Predictions of a model fitted to DFT for materials that may not exist

ML-DD-RSH-CAM with spin-orbit coupling run on TiCd4Ag8Si3S16 (I-4m2) finished: predicted energy gap = 2.5 eV
ML-DFT-HSE06 run on MnCa2NaCl8 (P2/m) finished: predicted energy gap = 2.1 eV
ML-DFT-HSE06 run on EuAs2PtRh (C2/m) finished: predicted energy gap = 0.0 eV
ML-GW (G0W0 from HSE06) run on ZnErAsSe (P4/nmm) (remark: 4f levels left out) finished: predicted energy gap = 1.1 eV
ML-DFT-HSE06 run on SiCO4 (Pmn21) finished: predicted energy gap = 7.9 eV
ML-DFT-HSE06 run on CeMg5Se6 (P42/mnm) finished: predicted energy gap = 0.6 eV
ML-DFT-HSE06 run on Mo2Sr3O5Cl2 (I4/mmm) finished: predicted energy gap = 2.5 eV
ML-GW (G0W0 from r2SCAN) run on NaLiSc2Se4 (P-3m1) finished: predicted energy gap = 2.7 eV